Surrogate-model predictions

tetragonal Ir₃Si(101)/hexagonal Nb₂GaC(0001) interface; ML-estimated r²SCAN+rVV10; work of separation: 6.3 J/m²